Estimated by a model fitted to DFT

formula; method; remark; result
film of P6₃/mmc MnSb(10-10) on Fm-3m Co₂FeAl(111); ML-predicted r2SCAN+rVV10; -; interface separation energy 3.1 J/m²
film of Pm-3m ScRh₃(100) on Pm-3m PrHg(110); ML-predicted r2SCAN+rVV10; -; interface separation energy 3.7 J/m²
film of P6₃/mmc Ti₂AlN(0001) on Pnma LaAsTe(001); ML-predicted r2SCAN+rVV10; this method failed a lab check: work of separation; interface separation energy 2.3 J/m²
film of Pm-3m ZrRh₃(100) on Im-3m Mo(100); ML-predicted r2SCAN+rVV10; -; interface separation energy 5 J/m²
film of P4/mmm TaRu(111) on F-43m LiAlSi(100); ML-predicted r2SCAN+rVV10; this method failed a lab check: work of separation; interface separation energy 4.1 J/m²
film of Fm-3m TiN(100) on P4/mmm MnPd(101); ML-predicted r2SCAN+rVV10; -; interface separation energy 1.8 J/m²
P63/mmc Mo2GaC(0001) on Pm-3m ScPt(111); ML-predicted r2SCAN+rVV10; -; interface separation energy 3.8 J/m²
film of P4/mbm Mo₃B₂(201) on P4/mmm TiAlN₂(001) [rock salt (100)]; ML-predicted r2SCAN+rVV10; -; interface separation energy 2.9 J/m²
Pd(001) coating on TiSi(110); ML-predicted r2SCAN+rVV10; this method has passed no lab check, and failed one on pairs that react; work of interfacial separation per unit area 4.1 J/m²
Fm-3m Rh(110) on P21/m TaS3(10-2); ML-predicted r2SCAN+rVV10; -; interface separation energy 2.2 J/m²
film of Pm-3m VTc(100) on R-3m HgIn(10-14); ML-predicted r2SCAN+rVV10; -; interface separation energy 3 J/m²
film of Pnma SrZrO₃(001) on I-42m Cu₂ZnGeSe₄(001); ML-predicted r2SCAN+rVV10; -; interface separation energy 0.7 J/m²
film of Pm-3m CsBr(110) on Ama2 Sr₂GeSe₄(100); ML-predicted r2SCAN+rVV10; -; interface separation energy 0.5 J/m²
film of P4/mbm Mo₃B₂(201) on P-3m1 Ba₃MgNb₂O₉(01-11); ML-predicted r2SCAN+rVV10; this method failed a lab check: work of separation; interface separation energy 1.6 J/m²
film of I4₁md TaAs(001) on Fm-3m LiH(100); ML-predicted r2SCAN+rVV10; this method failed a lab check: work of separation; interface separation energy 0.3 J/m²
film of Fm-3m Pd(110) on Cmcm ScSi(010); ML-predicted r2SCAN+rVV10; -; interface separation energy 4.8 J/m²
film of Cmcm TaB(010) on Fm-3m Rb₂PtCl₆(100); ML-predicted r2SCAN+rVV10; this method failed a lab check: work of separation; interface separation energy 0.8 J/m²
film of C2/c Cu₆Sn₅(100) on Pm-3m YPt₃(110); ML-predicted r2SCAN+rVV10; -; interface separation energy 3.3 J/m²
film of P-3m1 Ge₂Sb₂Te₅(0001) on R-3 ZnGeO₃(0001); ML-predicted r2SCAN+rVV10; -; interface separation energy 0.4 J/m²
P213 RhSi(111) on Fm-3m Xe(111); ML-predicted r2SCAN+rVV10; this method failed a lab check: work of separation; interface separation energy 0.3 J/m²
film of Pnma LaGaO₃(001) on Cmcm Sr₂Ta₂O₇(010); ML-predicted r2SCAN+rVV10; -; interface separation energy 1.2 J/m²
film of I4₁md TaAs(001) on P2/c MgWO₄(010); ML-predicted r2SCAN+rVV10; this method failed a lab check: work of separation; interface separation energy 2.4 J/m²